Estimates for ideal, clean interfaces

Fm-3m LaMg3(100) on P42/nmc HfO2(001) by surrogate r2SCAN+rVV10 (remark: this method failed a lab check: work of separation) => work of separation W$_{sep}$ 1.7 J m⁻²
Ga (001)/ZrSe$_3$ (001) by surrogate r2SCAN+rVV10 (remark: this method failed a lab check: work of separation) => work of separation W$_{sep}$ 0.7 J m⁻²
Nb$_3$Pt (111)/V$_2$O$_5$ (001) by surrogate r2SCAN+rVV10 (remark: this method failed a lab check: work of separation) => work of separation W$_{sep}$ 4.1 J m⁻²
P4/nmm ThOS(001) on P4/nmm LiOH(001) by surrogate r2SCAN+rVV10 => work of separation W$_{sep}$ 0.2 J m⁻²
V$_3$S (110)/Ag$_2$GeS$_3$ (110) by surrogate r2SCAN+rVV10 (remark: this method failed a lab check: work of separation) => work of separation W$_{sep}$ 2.1 J m⁻²
Ge (111)/Al$_2$TiO$_5$ (010) by surrogate r2SCAN+rVV10 => work of separation W$_{sep}$ 1.2 J m⁻²
WC (10$\bar{1}$1)/Cr$_2$AlC (0001) by surrogate r2SCAN+rVV10 => work of separation W$_{sep}$ 5.2 J m⁻²
Sb$_2$Te$_3$ (0001)/SrTiN$_2$ (001) by surrogate r2SCAN+rVV10 => work of separation W$_{sep}$ 0.6 J m⁻²
Cr$_3$C (010)/Ta$_2$C (10$\bar{1}$0) by surrogate r2SCAN+rVV10 => work of separation W$_{sep}$ 6.8 J m⁻²
Os (0001)/SnSe (100) [Pnma] by surrogate r2SCAN+rVV10 (remark: this method failed a lab check: work of separation) => work of separation W$_{sep}$ 1.6 J m⁻²
Au(001) on NiGe(210) (MnP structure) by surrogate r2SCAN+rVV10 (remark: this method has passed no lab check, and failed one on pairs that react) => work of separation W$_{sep}$ 2.2 J m⁻²
I4/mmm Hf3Te2(001) on Im-3m Na(110) by surrogate r2SCAN+rVV10 => work of separation W$_{sep}$ 0.6 J m⁻²
R-3m B6O(0001) on Fddd RuAl2(001) by surrogate r2SCAN+rVV10 => work of separation W$_{sep}$ 3.5 J m⁻²
Cmcm HfGe2(001) on P-3m1 BaMg2P2(0001) by surrogate r2SCAN+rVV10 (remark: this method failed a lab check: work of separation) => work of separation W$_{sep}$ 1 J m⁻²
Mo$_2$GaC (10$\bar{1}$2)/AgYTe$_2$ (100) by surrogate r2SCAN+rVV10 (remark: this method failed a lab check: work of separation) => work of separation W$_{sep}$ 1.1 J m⁻²
SiGe (110)/FeSe$_2$ (101) by surrogate r2SCAN+rVV10 => work of separation W$_{sep}$ 1.5 J m⁻²